Estimates for ideal, clean interfaces

Compound & Method & Remark & Ideal work of separation [J m⁻²] \\
\hline
Li(110) bonded to Al-terminated Ti$_2$AlN(0001) (211 MAX structure) & ML-predicted r2SCAN+rVV10 & this method has passed no lab check, and failed one on pairs that react & 1.82 \\
P21/c SrBiO3(011) on F-43m SiC(111)B & ML-predicted r2SCAN+rVV10 & - & 2.65 \\
P6$_3$mc CdBr$_2$(0001)/P4$_2$/nmc HfO$_2$(101) & ML-predicted r2SCAN+rVV10 & - & 0.25 \\
Fd-3m LaMg2(100) on C2/m TiO(20-1) & ML-predicted r2SCAN+rVV10 & - & 1.8 \\
Cmcm YGe$_3$(021)/Im$\bar{3}$m Mo(110) & ML-predicted r2SCAN+rVV10 & - & 3.54 \\
P6$_3$/mmc Mo$_2$GaC(10$\bar{1}$2)/Fm$\bar{3}$m VN(100) & ML-predicted r2SCAN+rVV10 & - & 2.45 \\
Pm$\bar{3}$m HoTl(111)/Fd$\bar{3}$m PrPt$_2$(111) & ML-predicted r2SCAN+rVV10 & - & 3.46 \\
Fm$\bar{3}$m Co$_2$FeAl(111)/Pm$\bar{3}$m NdCd(111) & ML-predicted r2SCAN+rVV10 & - & 3.24 \\
C2/m TaSb$_2$(20$\bar{1}$)/R$\bar{3}$m AgScO$_2$(01$\bar{1}$2) & ML-predicted r2SCAN+rVV10 & this method failed a lab check: work of separation & 0.72 \\
Pm$\bar{3}$m TiTc(110)/I4/mcm Zr$_2$Ni(101) & ML-predicted r2SCAN+rVV10 & - & 4.34 \\
Fd$\bar{3}$m HfMo$_2$(100)/P$\bar{3}$m1 CaI$_2$(0001) & ML-predicted r2SCAN+rVV10 & this method failed a lab check: work of separation & 0.59 \\
P6$_3$/mmc Ti$_2$AlN(0001)/Cmcm BaZnOS(011) & ML-predicted r2SCAN+rVV10 & this method failed a lab check: work of separation & 1.71 \\
P4$_2$/mnm NiF$_2$(110)/P$\bar{4}$m2 InGaSb$_2$(001) [zincblende (100)] & ML-predicted r2SCAN+rVV10 & - & 0.58 \\
P3$_1$21 IrGe$_4$(10$\bar{1}$1)/Cmcm CaTi$_2$O$_4$(001) & ML-predicted r2SCAN+rVV10 & - & 1.64 \\
I4$_1$/amd Mo$_2$N(100)/I4/mmm MoSi$_2$(101) & ML-predicted r2SCAN+rVV10 & - & 3.21 \\
I4/mmm TiAl3(001) on I4/mcm Ta2B(101) & ML-predicted r2SCAN+rVV10 & - & 4.18 \\
Pm$\bar{3}$n Mo$_3$Ga(110)/Pm$\bar{3}$m YZn(100) & ML-predicted r2SCAN+rVV10 & - & 3.84 \\
R-3m Sb(0001) on P21/c Ba2Bi2O5(10-1) & ML-predicted r2SCAN+rVV10 & this method failed a lab check: work of separation & 0.32 \\
P6$_3$/mmc Ti$_3$SiC$_2$(10$\bar{1}$2)/P6$_3$/mmc NbSe$_2$(0001) & ML-predicted r2SCAN+rVV10 & - & 1.23 \\
Fm$\bar{3}$m Cu(110)/R$\bar{3}$m Bi(01$\bar{1}$2) & ML-predicted r2SCAN+rVV10 & - & 1.72 \\
P6/mmm YbSi$_2$(11$\bar{2}$1)/Pm$\bar{3}$m SrTl(100) & ML-predicted r2SCAN+rVV10 & - & 1.57 \\
Pa$\bar{3}$ RuTe$_2$(100)/Fm$\bar{3}$m SrTe(100) & ML-predicted r2SCAN+rVV10 & - & 0.56 \\
Pm$\bar{3}$n V$_3$Sb(111)/Pnma PtSi(100) & ML-predicted r2SCAN+rVV10 & - & 4.3 \\
P6$_3$/mmc Zn(0001)/I4/mcm Hf$_2$Si(211) & ML-predicted r2SCAN+rVV10 & - & 2.5 \\